Neural-network predictions (not simulated directly).

Compound & Space group & Method & Result \\
\hline
Hf2ZrSc6As9 & Pm & ML-r²SCAN & electrical resistivity times electron MFP 24.1 ×10⁻¹⁶ Ω m² \\
Li1 O2 Tl1 & No. 166 & ML-r²SCAN & ionic dielectric constant 27.3 \\
Au1 Cu2 In1 Pd2 Ti2 & No. 115 & ML-r²SCAN & minimum plasma frequency 3.45 eV \\
Cu2 O3 Ti1 & No. 176 & ML-r²SCAN and PBEsol+U & IR intensity summed over all modes 5179 km/mol \\